Crystal, Symmetry, Method, Result
monoclinic MgAl2CdRh2O8, "Cc, #9", ML-DFT-HSE06, optical permittivity ε_opt 4.37
monoclinic Ag2Al2GeS6, "Cc, #9", ML-DFT-HSE06, optical permittivity ε_opt 5.08
triclinic C13H16I2N4O, "P-1, #2", ML-DFT-r2SCAN, r2SCAN high-frequency relative permittivity 3.30
trigonal RbInO2, "P3_121, #152", "ML-HSE06, on the structure from r2SCAN", ε_∞ (HSE06) 3.10
AgTaO3, R-3, ML-r2SCANh, optical permittivity ε_opt 4.36
monoclinic LiCeClF4, "C2/m, #12", ML-DFT-HSE06, optical permittivity ε_opt 3.07
Li4Sc3InS8, R-3m, ML-DFT-r2SCAN, r2SCAN high-frequency relative permittivity 6.31
triclinic PdMo7Se16, "P1, #1", ML-DFT-HSE06, optical permittivity ε_opt 13.9
KNa3Sr4B4O12, P-6, ML-DFT-HSE06, optical permittivity ε_opt 2.63
Fe4Ga6O13, Cc, "ML-HSE06, on the structure from r2SCAN+U", optical permittivity ε_opt 3.84
rhombohedral MgZnSe2, "R3m, #160", ML-r2SCAN and r2SCAN+rVV10, optical permittivity ε_opt 5.25
orthorhombic Ta2Al2SnTe4S4, "Cmm2, #35", ML-DFT-r2SCAN, r2SCAN high-frequency relative permittivity 9.4
rhombohedral BaOs2O6, "R3, #146", ML-DFT-r2SCAN, r2SCAN high-frequency relative permittivity 11.0
tetragonal KBaRuF6, "I-4, #82", ML-DFT-HSE06, optical permittivity ε_opt 2.25
orthorhombic Ca3Fe2O5, "Immm, #71", "ML-HSE06, on the structure from r2SCAN+U", optical permittivity ε_opt 4.23
orthorhombic Li2SnGeS4, "Pmn2_1, #31", ML-DFT-r2SCAN, optical permittivity ε_opt 6.00
Cu2MoO4, Fddd, "ML-HSE06, on the structure from r2SCAN+U", optical permittivity ε_opt 4.58
triclinic Y3AlVTe7, "P-1, #2", ML-DFT-HSE06, optical permittivity ε_opt 8.2
Sr3Ga2P4, Pnna, ML-DFT-r2SCAN, optical permittivity ε_opt 8.2
NdCrO3, P63cm, "ML-HSE06, on the structure from r2SCAN", ε_∞ (HSE06) 4.45
monoclinic InSi2BiO7, "C2/m, #12", ML-r2SCANh, optical permittivity ε_opt 3.55
tetragonal Mn15O16, "I4_1/amd, #141", ML-DFT-r2SCAN, optical permittivity ε_opt 5.45
Ba3MnTi2O9, P63mc, ML-DFT-HSE06, optical permittivity ε_opt 5.15
Cd2Ta2O7, Cmc21, ML-DFT-r2SCAN, optical permittivity ε_opt 4.93
rhombohedral NaTaI6, "R-3, #148", ML-DFT-r2SCAN, r2SCAN high-frequency relative permittivity 7.10
cubic Mg6As3P, "Ia-3, #206", ML-r2SCAN and r2SCAN+rVV10, optical permittivity ε_opt 7.02
monoclinic CaCdPtO4, "Cc, #9", ML-r2SCAN0, optical permittivity ε_opt 4.75
NaPr2OsO6, P21/c, ML-DFT-HSE06, optical permittivity ε_opt 4.42
rhombohedral CoMg3O8, "R-3m, #166", ML-DFT-HSE06, optical permittivity ε_opt 4.20
triclinic Co6OF11, "P1, #1", ML-DFT-HSE06, optical permittivity ε_opt 2.74
rhombohedral NaNbO3, "R-3, #148", ML-DFT-r2SCAN, optical permittivity ε_opt 3.73
Er2Ru2O7, Fd-3m, ML-PBEsol+U, optical permittivity ε_opt 7.24